Machine-learning estimates, not calculations

{"formula": "FeAl3Si2(001) (Pbcn) on palladium diarsenide (100) (Pa-3)", "xc": "ML-r²SCAN+rVV10", "work of separation [J m-2]": 2.43}
{"formula": "strontium zirconate (100) (Pm-3m) on Cu2CdSiTe4(001) (I-42m)", "xc": "ML-r²SCAN+rVV10", "work of separation [J m-2]": 0.85}
{"formula": "trititanium aluminide (0001) (P63/mmc) on potassium sulfate (100) (Pnma)", "xc": "ML-r²SCAN+rVV10", "remark": "this method failed a lab check: work of separation", "work of separation [J m-2]": 0.6}
{"formula": "dihafnium sulfide (0001) (P63/mmc) on beryllium silicon nitride (100) (Pna21)", "xc": "ML-r²SCAN+rVV10", "remark": "this method failed a lab check: work of separation", "work of separation [J m-2]": 3.34}